Estimated by a model fitted to DFT

- Pnnm CrB4(100) on I41/amd BaCu2O2(001): estimated r2SCAN+rVV10 (remark: this method failed a lab check: work of separation) work of separation W_sep 3.37 J/m²
- monoclinic Pt5Se4(001)/cubic MgPd(100) interface: estimated r2SCAN+rVV10 work of separation W_sep 2.1 J/m²
- monoclinic Cu2SiSe3(010)/orthorhombic perovskite NdGaO3(001) interface: estimated r2SCAN+rVV10 work of separation W_sep 1.42 J/m²
- hexagonal MoN(10-10)/tetragonal Sr3Ti2O7(001) interface: estimated r2SCAN+rVV10 (remark: this method failed a lab check: work of separation) work of separation W_sep 1.61 J/m²
- Co(0001) on top of scheelite-structured CaMoO4(112): estimated r2SCAN+rVV10 (remark: this method failed a lab check: a work of adhesion's change between two substrates) work of separation W_sep 0.87 J/m²
- P63/mmc Ti2AlC(0001) on Fm-3m Yb(100): estimated r2SCAN+rVV10 work of separation W_sep 2.31 J/m²
- orthorhombic BaAg2(112)/hexagonal Re(10-10) interface: estimated r2SCAN+rVV10 work of separation W_sep 2.42 J/m²
- P31c Si3N4(10-10) on Fm-3m MnS(100): estimated r2SCAN+rVV10 work of separation W_sep 1.45 J/m²
- Al3Sc(111) on Mg-ended KMgF3(001) (cubic perovskite structure): estimated r2SCAN+rVV10 (remark: this method failed a lab check: a work of adhesion's change between two substrates) work of separation W_sep 0.57 J/m²
- B35 CoSn(20-21)/tetragonal CoPt(100) interface: estimated r2SCAN+rVV10 work of separation W_sep 3.21 J/m²
- antifluorite Rh2P(110)/orthorhombic Pt2Ge3(100) interface: estimated r2SCAN+rVV10 work of separation W_sep 2.61 J/m²
- P-3m1 Co2AlSi2(0001) on Cmcm NbB(010): estimated r2SCAN+rVV10 work of separation W_sep 4.61 J/m²